Values estimated by a neural network for real and hypothetical materials:

compound; space group; system; functional; remark; result
AgF₄Li; P2₁/c; -; ML-r2SCAN shifted to the HSE06 gap; -; E_onset (direct absorption, α = 1/μm) 3.25 eV
AgNb₂Ta₂Ti₄; P-1; -; ML-r²SCAN; -; ρλ 14.4 ×10⁻¹⁶ Ω m²
MgNa₆O₄; P6₃mc; -; ML-r²SCAN; -; maximum longitudinal piezoelectric modulus e 0.29 C m⁻²
IrO₆Ra₃Zn; C2/m; -; ML-r²SCAN; -; energy separation to the next conduction band of the same spin 0.57 eV
CaGa₂O₄; Cccm; -; ML-r²SCAN; -; estimated volume deformation potential of the minimum direct band gap -3.07 eV
Mn₂O₁₂SnTi₃; P-42₁m; -; ML-r²SCAN; -; hydrostatic bulk modulus 237 GPa
Al₂BaCsHo₁₄O₄₆V₈Y; P1; -; ML-r2SCAN+U+rVV10; 4f levels left out; estimated band gap with SOC 0.98 eV
film of HfRu(110) on Mg₂Ge(111); -; -; ML-r2SCAN+rVV10; -; smallest cross-interface atomic separation 2.59 Å
CuGaHf₂Mn₂; C2/m; -; ML-r²SCAN; -; elastic constant C11 216 GPa
Ca₄Mn₃O₁₀Ti; P1; -; ML-r2SCAN+U; -; magnetic polarization J 0.534 T
VS2SbO8; C2/c; -; ML-r²SCAN; -; elastic anisotropy index Aᵁ 2.09
AlBaFMgO₃; Pmmm; Tm-for-Ba substitution (TmBa), under the most favorable growth conditions for the defect; ML-r2SCAN with HSE06 band edges; further charges may be stable; E_f(q = 0, EF = E_VBM) 2.81 eV